Estimates, from a fitted model

For each compound: ML-estimated lattice constant c [ångströms]; ML-estimated bulk modulus [GPa]; ML-estimated melting temperature [kelvins]
hexagonal HfAgN (P6mm, No. 183): 8.70 165 1987
rhombohedral CaNa₂SeO₆ (R-3, No. 148): 12.41 63 1205
hexagonal Er₅Cr₃As₁₂Au₁₆ (P-62m, No. 189): 6.21 101 1171
Y4I6O (P63mc): 10.41 26.9 1183
tetragonal Pd₂Lu (I4/mmm, No. 139): 7.64 140 1860
hexagonal Mn₂.₅Os₀.₅Si₀.₉₃As₀.₀₇ (P6/mmm, No. 191): 5.74 147 1648
Cd2Nb2Ni2O9 (P-3c1): 13.50 156 1733
Co3O (P312): 5.07 175 1432
tetragonal RuNi₃ (I4/mmm, No. 139): 5.57 218 1596
tetragonal LiBaTeF (P4/nmm, No. 129): 9.80 38.4 1369